Predictions of a model fitted to DFT for real and hypothetical materials.

[ML-r²SCAN+rVV10] Rh₆SbMo₂O₁₃Cl₅(001) surface [P1̄]: surface energy = 0.2 J/m2
[ML-r²SCAN+rVV10 with HSE06 band edges] rock salt-structured KCl(110) with a Sb(0001) overlayer: electron barrier = 3.5 eV
[an ML model of a dielectric-dependent hybrid + spin-orbit coupling] BiInO₃/PbTiO₃ heterojunction on a (001) SrTiO₃ substrate (remark: this method failed a lab check): hole barrier from the first layer into the second = -0.3 eV
[ML-r²SCAN+rVV10 with HSE06 band edges] Pt(111)/Rb₂PtC₂(112̄0), fit 2 (remark: this method failed a lab check): electron barrier = 0.9 eV
[ML-DFT (r2SCAN)] Ag₂Y₃NaF₁₂ [C2/m], neutral vacant F site (Va_F), F-rich: defect formation energy = 5.3 eV
[ML-r²SCAN+rVV10 with HSE06 band edges] AgMg(110) on ZrO2-ended BaZrO3(001) (cubic perovskite structure): electron barrier = 0.9 eV
[ML-DFT (r2SCAN)] TiO₂-Ga₂O₃ glass (molar ratio 73.4:26.6) (remark: a learned potential made the glass): static dielectric constant = 20
[ML-r²SCAN with HSE06 band edges] O-terminated diamond(100) with a VSn₂ overlayer (remark: this method failed a lab check): electron barrier = 3.3 eV
[ML-DFT-PBEsol] Rh₂Co [Immm]: phonon-limited resistivity at 300 K = 9 μΩ cm
[ML-DFT (r2SCAN)] FeCrSb [F4̄3m], Cr–Sb exchange defect, charge: 0: energy to exchange two nearby atoms = 2.2 eV
[ML-r²SCAN+U] V₂PbO₇ [R3̄]: shear modulus = 18 GPa
[ML-r²SCAN with HSE06 band edges] Sc2Mg4O9 [P-3c1], Mn on Mg's site (remark: further charges may be stable): transition level above valence band (0/-1) = 4.4 eV